This document contains no calculations or measurements, only machine-learned estimates of what each named method would give. Some random noise has been added.

Going by estimated HSE06, the pairing energy (isolated neutral defects minus neutral pair, positive if bound) for S substituting for O with Ti occupying one Al site as its nearest neighbour in Al2O3 (C2/m) should be -0.3 eV.
Next is Ti2N(111) (anti-rutile structure) coated with W(110), with B at a dose of 1.4e15 cm^-2 at the boundary (remark: this method has passed no lab check, and failed one on pairs that react), where estimated r2SCAN+rVV10 puts the impurity-modified work of separation at 3.81 J/m².
Here the work of separation (relaxed separated slabs minus the joined interface, per unit area, with the impurity on its preferred side) for the interface between Sn(100) and β-silicon nitride-type Si3N4(0001) containing Zr at a dose of 1.3e15 cm^-2 (remark: not checked against measurements) is given by estimated r2SCAN as 2.87 J/m².
The estimated r2SCAN segregation energy per atom (most stable interface position minus a position inside the semiconductor) for the C-on-Si substitution at the plane of contact between V3Pd (relaxed from COD 1523039) and SiGe(110) (remark: an idealized interface) is -1.4 eV.
This section concerns Sn(100) bonded to NbO(110) (niobium monoxide structure) with an amount of Cl equivalent to 1.12 ML in between (remark: this method has passed no lab check, and failed one on pairs that react), whose relaxed work of separation in estimated r2SCAN+rVV10 is 0.7 J/m².
In estimated HSE06, the interstitial trapping energy (energy before capture minus energy after, neutral charge states throughout) associated with Pd at an interstitial site attached to a vacant site bordered by four Mg in substitutional positions in Si (Fd-3m) is 2.88 eV.
The estimated r2SCAN+rVV10 result for the separation energy per unit area (after relaxation, impurity kept on the side that minimizes the energy) of the Nb(110)/rock salt-type HfN(110) junction incorporating 1.09 ML of Cr (remark: this method has passed no lab check, and failed one on pairs that react) is 4.9 J/m².
Here the interface segregation energy (referenced to the dopant inside the semiconductor, negative if the best interface site attracts it) for Al occupying one Si site at the interface that Si(111) forms with LaCu2 (relaxed from COD 1524225) (remark: an idealized interface) is given by estimated r2SCAN as -1.2 eV.
